Compound, Space group, Case, Method, Result
Sr4In4PtAu7, "R-3m, No. 166", -, ML-r2SCAN, resistivity–mean free path product along the best axis 17.1 ×10⁻¹⁶ Ω m²
Ca2Y2Ge3Pd2Rh2, "Pmmn, No. 59", -, ML-r2SCAN, mean sound velocity v_m 2.76 km/s
LiCuMgSe2, "P3m1, No. 156", -, ML-r2SCAN, splitting between the top valence band and the next same-spin band 0.008 eV
Y2AgGa3, "P3m1, No. 156", -, ML-r2SCAN, σ_abs/V for a small spherical nanoparticle in water at λ = 700–1350 nm 3.02 μm²/μm³
PoO2, P21/c, -, ML-r2SCAN, mean atomic volume 14.8 Å^3/atom
Ca2AgRh2, "P4/mbm, No. 127", -, ML-r2SCAN, minimum plasma energy ħω_p 2.43 eV
PbLa2O5, "Pmmn, No. 59", -, ML-r²SCAN + SOC, spin-splitting coefficient α for conduction electrons 0.0000 eV Å
HfCu7P2, "I4/mmm, No. 139", -, ML-r2SCAN, solar absorptivity of the opaque material 45.9 %
RaMo2TeO9, P21, -, ML-r2SCAN, polaron binding energy for electrons 291 meV
IrSb, P63/mmc, (10-10) surface, ML-r2SCAN, directionally averaged tensile surface stress 0.43 N/m
Mn2Cd3H12, "P1, No. 1", -, ML-r2SCAN, predicted direct band gap with SOC 1.55 eV
Ba2Bi3, "Pnna, No. 52", -, ML-r²SCAN+rVV10, E_coh 3.33 eV atom⁻¹
Zn2SiGeAs3P, P2/c, -, ML-r2SCAN, transverse contraction ratio 0.241
RbCaHF4, "R-3m, No. 166", -, ML-r2SCAN, stiffness matrix element C13 25 GPa
C10H10AtF6N2P, "P1, No. 1", -, ML-r²SCAN+rVV10 shifted to the HSE06 gap, photovoltaic efficiency limit of a 0.5 μm film from direct optical transitions 0.5 %
K2CeScS4, "P2/m, No. 10", -, ML-r²SCAN and r²SCAN+rVV10, n_max − n_min 0.282